Estimated by a model fitted to DFT

At the ML-r2SCAN+rVV10 level, a Rh (001) coating on Ti-terminated 312 MAX-structured Ti3SiC2 (0001) (remark: this method has passed no lab check, and failed one on pairs that react) shows a work of separation of 6.35 J/m².
At the ML-r2SCAN+rVV10 level, fcc Pt (110) on a hexagonal ZrB2 (0001) substrate shows a work of separation of 6.26 J/m².
At the ML-r2SCAN+rVV10 level, a Ta (110) coating on scheelite-structured BaWO4 (101) (remark: this method failed a lab check: a work of adhesion's change between two substrates) shows a work of separation of 0.87 J/m².
At the ML-r2SCAN+rVV10 level, Pm-3m Ni3Si(100) on P63/mmc Tc(0001) shows a work of separation of 5.44 J/m².